# Surrogate-model predictions for possibly hypothetical materials (not simulated directly)

monoclinic UO$_2$(BrO$_3$)$_2$ in P2$_1$/c, No. 14
functional: ML-DFT (r2SCAN)
remark: without LO-TO splitting
ω$_{max}$(Γ): 1007 cm-1

orthorhombic Sr$_2$CuFeSn$_2$O$_6$ in Pnc2, No. 30
functional: ML-r²SCAN+U+rVV10
remark: without LO-TO splitting
ω$_{max}$(Γ): 697 cm-1

rhombohedral Ba$_2$PaSbO$_6$ in R$\bar{3}$, No. 148
functional: ML-DFT (r2SCAN)
remark: without LO-TO splitting
ω$_{max}$(Γ): 706 cm-1

Ca2SnP2 in Cmc21
functional: ML-DFT (r2SCAN)
remark: without LO-TO splitting
ω$_{max}$(Γ): 313 cm-1

ScSbSe3 in Pnma
functional: ML-r²SCAN+rVV10
remark: without LO-TO splitting
ω$_{max}$(Γ): 277 cm-1

Sm3SbO7 in Cmcm
functional: ML-DFT (r2SCAN)
remark: without LO-TO splitting
ω$_{max}$(Γ): 777 cm-1

tetragonal AcPO$_4$ in I4$_1$/a, No. 88
functional: ML-DFT (r2SCAN)
remark: without LO-TO splitting
ω$_{max}$(Γ): 1028 cm-1

trigonal Sr$_5$Ta$_4$O$_{15}$ in P$\bar{3}$c1, No. 165
functional: ML-r²SCANh
remark: without LO-TO splitting
ω$_{max}$(Γ): 894 cm-1